Surrogate-model predictions

## β-Si3N4 (P63/m), Zr_Si substitutional defect in the first coordination shell of Hf at a site normally held by Si
ML-predicted HSE06 results
remark: shallow levels aren't counted
transition level below conduction band (-1/-2): 1.04 eV

## zinc-blende ZnS, Ag on Zn's site next to Si on S's site
surrogate HSE06 results
remark: shallow levels aren't counted
CBM-referenced depth of ε(-1/-2): 1.12 eV

## fluorite CeO2, Fe on Ce's site next to Sc on Ce's site
estimated HSE06 results
remark: shallow levels aren't counted
+1/0 level below the conduction band minimum: 2.59 eV

## bixbyite In2O3 (Ia-3), single O interstitial with substitutional Ca on the In site as its nearest neighbour
estimated HSE06 results
remark: shallow levels aren't counted
charge transition level (0/-1) below the conduction band minimum: 0.94 eV

## alpha-quartz GeO2 (P3121), complex of the Ge monovacancy and a single W atom replacing Ge at nearest-neighbour separation
surrogate HSE06 results
remark: shallow levels aren't counted
depth of the +1/0 level below the CBM: 3.08 eV

## anatase TiO2, single W atom replacing Ti in the first coordination shell of the Ti monovacancy
surrogate HSE06 results
remark: shallow levels aren't counted
E_C − ε(+2/-2): 2 eV

## wurtzite ZnO (P63mc), In atom occupying a Zn site next to Si at an O site
ML-predicted HSE06 results
remark: shallow levels aren't counted
transition level below conduction band (+5/+3): 2.4 eV

## m-ZrO2, Ba_Zr-C_O complex
estimated HSE06 results
remark: shallow levels aren't counted
energy of the +2/-1 transition below the conduction band bottom: 1.87 eV

## α-quartz SiO2, empty O lattice site immediately neighbouring a single Li interstitial
ML-estimated HSE06 results
remark: shallow levels aren't counted
transition level below conduction band (0/-1): 1.15 eV

## rutile SnO2 (P42/mnm), Si on O's site next to interstitial K
ML-estimated HSE06 results
remark: shallow levels aren't counted
transition level below conduction band (+5/+3): 1.67 eV

## o-HfO2 (Pca21), single P atom replacing Hf as a nearest neighbour of a single Ti atom replacing Hf
estimated HSE06 results
remark: shallow levels aren't counted
0/-2 transition level relative to the CBM (downward): 1.75 eV

## Hf0.5Zr0.5O2 in hafnia's polar orthorhombic form, with Hf and Zr in alternate (001) planes, nearest-neighbor pair of substitutional Na on the Hf sublattice and La substituting for Zr
surrogate HSE06 results
remark: shallow levels aren't counted
E_C − ε(+1/0): 4.97 eV